# Approximate values from a learned model for known or invented materials (not simulated directly)

Hf3Ni on a-HfO2 by ML-r2SCAN (remark: a learned potential made the glass) → work of separation W_sep without relaxation 3.79 J/m2
AlLu on a-ZrO2 by ML-r2SCAN (remark: a learned potential made the glass) → work of separation W_sep without relaxation 3.70 J/m2
W3Zr on a-SiO2 by ML-r2SCAN (remark: a learned potential made the glass) → work of separation W_sep without relaxation 2.41 J/m2
largely disordered LaRe on a-HfSiO4, with 4.5 interfacial O atoms per nm² by ML-r2SCAN (remark: a learned potential made the glass) → work of separation W_sep without relaxation 2.56 J/m2
BaPb on a-ZrO2 by ML-r2SCAN (remark: a learned potential made the glass) → work of separation W_sep without relaxation 1.96 J/m2
crystalline Ti3Hf on a-ZrO2 by ML-r2SCAN (remark: a learned potential made the glass) → work of separation W_sep without relaxation 4.87 J/m2
crystalline Zr3Zn on a-HfO2 by ML-r2SCAN (remark: a learned potential made the glass) → work of separation W_sep without relaxation 3.61 J/m2
RuPd on a-HfSiO4 by ML-r2SCAN (remark: a learned potential made the glass) → work of separation W_sep without relaxation 0.70 J/m2
MgW on a-HfO2 by ML-r2SCAN (remark: a learned potential made the glass) → work of separation W_sep without relaxation 2.02 J/m2
crystalline Ta3Ru on amorphous HfSiO4 by ML-r2SCAN (remark: a learned potential made the glass) → work of separation W_sep without relaxation 2.34 J/m2
largely disordered Ca3Ni on a-HfO2 by ML-r2SCAN (remark: a learned potential made the glass) → work of separation W_sep without relaxation 3.14 J/m2
crystalline Pb3WN4 on a-ZrO2 by ML-r2SCAN (remark: a learned potential made the glass) → work of separation W_sep without relaxation 1.23 J/m2
crystalline RuW on a-HfSiO4, with 7 interfacial O atoms per nm² by ML-r2SCAN (remark: a learned potential made the glass) → work of separation W_sep without relaxation 1.13 J/m2
Au3Ni on a-Al2O3 by ML-r2SCAN (remark: a learned potential made the glass) → work of separation W_sep without relaxation 0.70 J/m2
crystalline Sn on a-HfSiO4 by ML-r2SCAN (remark: a learned potential made the glass) → work of separation W_sep without relaxation 0.26 J/m2
Ni3Ta on a-HfO2 by ML-r2SCAN (remark: a learned potential made the glass) → work of separation W_sep without relaxation 2.39 J/m2
Ru3Ti on a-ZrO2, with 4.5 interfacial O atoms per nm² by ML-r2SCAN (remark: a learned potential made the glass) → work of separation W_sep without relaxation 3.44 J/m2
crystalline IrRu on a-HfO2 by ML-r2SCAN (remark: a learned potential made the glass) → work of separation W_sep without relaxation 1.53 J/m2
crystalline IrPd on amorphous HfO2 with 2 O/nm² between them by ML-r2SCAN (remark: a learned potential made the glass) → work of separation W_sep without relaxation 1.77 J/m2
Cd3Zr on a-HfSiO4 by ML-r2SCAN (remark: a learned potential made the glass) → work of separation W_sep without relaxation 0.66 J/m2
WHf on a-HfO2 by ML-r2SCAN (remark: a learned potential made the glass) → work of separation W_sep without relaxation 3.66 J/m2
crystalline Ta3W on amorphous HfSiO4 with 7 O/nm² between them by ML-r2SCAN (remark: a learned potential made the glass) → work of separation W_sep without relaxation 1.49 J/m2
CaTi on a-Al2O3 by ML-r2SCAN (remark: a learned potential made the glass) → work of separation W_sep without relaxation 2.96 J/m2
Os3Ir on a-HfO2, with 4.5 interfacial O atoms per nm² by ML-r2SCAN (remark: a learned potential made the glass) → work of separation W_sep without relaxation 2.17 J/m2